# Machine-learning estimates for possibly hypothetical materials

ML-r²SCAN predicts that Li2Y2SiSn in R-3m has a N(EF) including spin-orbit coupling of 0.119 per eV per atom.
ML-r²SCAN predicts that Np2IrZnGe2 in Pmc21 has a N(EF) including spin-orbit coupling of 0.543 per eV per atom.